A fitted model's guesses for real and hypothetical materials.

Bi₃Th₄PaO₁₅ (R3m) | ML-DFT-HSE06 | predicted band gap: 3.7 eV
Na₂Ag₃Cl₈ (C2/m) | ML-DFT-HSE06 | predicted band gap: 0.3 eV
Ca6Zr7Tc(RhO3)14 (P1) | ML-DFT-HSE06 | predicted band gap: 2.4 eV
TlVH₂Br₈ (P-1) | ML-DFT-HSE06 | predicted band gap: 1.5 eV
Rb3AsS4 (Pnma) | ML-DFT-HSE06 | predicted band gap: 3.4 eV
CuZn₂MoO₆ (P1) | ML-DFT-HSE06 | predicted band gap: 3.0 eV
Cs₅Rb₅I₈Cl₂ (P-1) | ML-DFT-HSE06 | predicted band gap: 4.9 eV
RbIn(NH₂)₄ (P4/n) | ML-DFT-HSE06 | predicted band gap: 4.0 eV
K₃Ta₂Ti₂GaO₁₂ (Pmc2₁) | ML-DFT-HSE06 | predicted band gap: 3.7 eV
Na₃La₂Bi₃F₁₈ (P2/c) | ML-DFT-HSE06 | predicted band gap: 6.3 eV
CaPt₅As₂ (Immm) | ML-DFT-HSE06 | predicted band gap: 0.0 eV
Al₂Ga₂Sn₄S₅O₅ (C2/c) | ML-DFT-HSE06 | predicted band gap: 2.2 eV